Estimates, from a fitted model

compound | ML-estimated volume per atom [Å^3]
Na2NiSb2, 25
CsC2Cr2F11, 15.1
sodium bromite, 16.3
K2CuI6, 38
HoTe4Pd3, 23
LaCrTeO6, 13.2
MnMoSe2O8 (Pmc21, #26), 13.8
RbLaTi2O6 (Pm-3m, #221), 12.6
TbNiAl4Si2, 17.8
LaZnFe5O10, 11.4
Hg6Mg23 (Fm-3m, #225), 22
K2H6RuO6, 10.7
As2NiO2F8 (C2/m), 13.2
Y3IO4, 17.6
SmNiSb2, 22
Cs2NaFe6F21, 14.7